rubidium lithium manganese telluride RbLiMn3Te4 (Ibam, no. 72), at 300 K | ML-r2SCAN+rVV10 | lattice thermal conductivity without isotope scattering 0.85 W/m·K
Sb (R-3m), dilute W solute | ML-r2SCAN+rVV10 | ΔH_sol (elemental solute reference) 3.23 eV
stack of two TiVS4 monolayers | ML-r2SCAN+rVV10 (remark: this method failed a lab check) | interlayer separation energy 0.345 J m-2
amorphous B0.39Sr0.32Te0.29O1.485 | ML-r2SCAN (remark: a learned potential made the glass) | DC dielectric constant 10.8
C2H3AuN6O2 (P21/c) | ML-r2SCAN+rVV10 | conduction-band effective mass 4.3 m0
amorphous AlOxNy (O:N = 80:20) | an ML model of a learned potential | volumetric mass density 2.97 g/cc
Al2AgP2O8 (C2/m, no. 12), at 300 K | ML-r2SCAN | lattice thermal conductivity without isotope scattering 6.4 W/m·K
SrSiSSe2 (P212121) | ML-r2SCAN | static k value 11.3
KNaMnSi4O10 (P-1), Na on Si's site | ML-r2SCAN+rVV10 with HSE06 band edges (remark: further charges may be stable) | E(+/0) - E_VBM 0.71 eV
amorphous Si0.77Pb0.12B0.11O1.825 | ML-r2SCAN (remark: a learned potential made the glass) | DC dielectric constant 5.08
amorphous Ge0.34Si0.15Te0.15S0.36 | ML-r2SCAN+D3 (remark: a learned potential made the glass) | ΔEf -0.21 eV per atom
Fm-3m NaF(100) on F-43m AlSb(110) | ML-r2SCAN+rVV10 (remark: this method failed a lab check) | work of interfacial separation 0.36 J m-2
rhodium sulfide RhS (R-3m, no. 166) | ML-PBEsol | bulk resistivity at room temperature 15.5 μΩ cm
GaN with an a-B0.6Mg0.4O1.3 overlayer | ML-r2SCAN with hybrid band edges (remark: a learned potential made the glass; this method failed a lab check) | conduction band offset Ec(B0.6Mg0.4O1.3) − Ec(GaN) 3.48 eV
lithium uranium sulfide Li4US5 (I4/m, no. 87), (3 1 0) facet, from the bulk band edges | ML-r2SCAN+rVV10 | E_vac − E_VBM 5.87 eV
β-Ga2O3 (100) contacted by ZrBi | ML-r2SCAN | energy per unit interface area -2.74 J m-2
InSe (0001) [P6_3/mmc] deposited on trigonal La2O2S (01-11) | ML-r2SCAN+rVV10 with HSE06 band edges | valence band offset Ev(InSe) − Ev(La2O2S) 0.02 eV
Ba28Cu7Pt15 intermetallic (R-3m, no. 166) | ML-r2SCAN | bulk modulus B 25.4 GPa
crystalline MoTiC2–a-ZrO2 interface | ML-r2SCAN (remark: a learned potential made the glass) | unrelaxed W_sep 1.48 J m-2
Mg4Ta2O9 (P-3c1), (10-10) surface, from the bulk band edges | ML-HSE06 | E_vac − E_VBM 7.04 eV
Ba2MgIrO6 (P21/c) | ML-r2SCAN and HSE06 | static k value 19.3
amorphous As52Mg26Al22 oxide | ML-r2SCAN (remark: a learned potential made the glass) | estimated electronic gap counting tail states 3.50 eV
manganese chromium fluoride MnCrF5 (C2/c, no. 15), at 300 K | ML-r2SCAN+U | lattice thermal conductivity without isotope scattering 2.12 W/m·K
BaBiAsO6 (P312), at 300 K | ML-r2SCAN | lattice thermal conductivity without isotope scattering 4.8 W/m·K
tungsten rhenium nitride W23ReN48 (C222, no. 21) | ML-HSE06 | estimated E_gap 0.15 eV
Gd4Hf3O12 (P-1) | ML-HSE06 | estimated E_gap 5.98 eV
potassium nickel osmium oxide KNiOs2O8 (C2/m, no. 12), (1 0 1) facet | ML-r2SCAN | DFT-r2SCAN adsorption energy of atomic hydrogen -1.00 eV
iron tantalum germanide Fe6Ta5Ge (Immm, no. 71) | ML-r2SCAN | formation enthalpy -0.06 eV per atom
I41/amd CaCrO4(100) on Fm-3m Cs2SnCl6(111) | ML-r2SCAN+rVV10 with HSE06 band edges | valence band offset Ev(CaCrO4) − Ev(Cs2SnCl6) -0.04 eV
Mg(FO3)2·2H2O (P21/c) | ML-r2SCAN+rVV10 (remark: without LO-TO splitting) | ω_max(Γ) 3739 cm-1
Ni4Ca2C2Se4F3 (Pmmn, no. 59) | ML-r2SCAN (remark: without LO-TO splitting) | ω_max(Γ) 1274 cm-1
GaAs0.6875P0.3125/In0.375Ga0.625P on InP(001) | ML-HSE06 with spin–orbit coupling (remark: this method failed a lab check) | conduction band offset Ec(In0.375Ga0.625P) − Ec(GaAs0.6875P0.3125) 0.15 eV